Estimated by a model fitted to DFT

When the 1NN complex of Zr substituting for Hf with interstitial Na in monoclinic HfO2 is calculated with ML-estimated HSE06, the fixed-charge binding energy (q = -1) is 0.39 eV.

We ran surrogate HSE06 on vacancy-mediated vanadium diffusion on the Si sublattice in 3C-carborundum (space group F4̄3m, No. 216) (charge state +2) and found that its migration barrier is 6.33 eV.